## C26H26P2N10Mo14 (0 1 0) surface [P-1, no. 2]
ML-r²SCAN+rVV10 results
surface energy: 0.27 J/m2

## PaScLaNaO6 (0 0 1) surface [P2_1, no. 4]
ML-r²SCAN results
surface energy: 1.05 J/m2

## Co8Ca3Rb2Ge8 (0 0 1) surface [I4/mmm, no. 139]
ML-r²SCAN+rVV10 results
surface energy: 0.18 J/m2

## Ni2LaSi (01-18) surface [R-3m, no. 166]
ML-GGA-PBEsol results
surface energy: 1.48 J/m2

## CdTlNaCl6 (10-10) surface [P-31c, no. 163]
ML-r²SCAN+rVV10 results
surface energy: 0.25 J/m2

## Mg2LiRbO3 (3 1 0) surface [P4_2/mnm, no. 136]
ML-r²SCAN+rVV10 results
surface energy: 0.98 J/m2

## Nb3B2 (2 0 1) surface [P4/mbm, no. 127]
ML-GGA-PBEsol results
surface energy: 3.24 J/m2

## AuIr4Cu2Zr4Y7 (1 1 1) surface [P4/mmm, no. 123]
ML-r²SCAN results
surface energy: 1.42 J/m2